Rough figures, taken from calculations and perturbed at random

compound  space group  case  theory  result
monoclinic HfO2  -  H interstitial beside Ta replacing a Hf atom  approximate HSE06  energy released by the reaction Ta_Hf(+1) + H_i(+1) → Ta_Hf–H_i(+2) 0.25 eV
wurtzite GaN  P63mc  complex of B at a Ga site and an extra, interstitial H atom  approximate HSE06  binding energy of the complex formed via B_Ga(0) + H_i(+1) → B_Ga–H_i(+1) 1.57 eV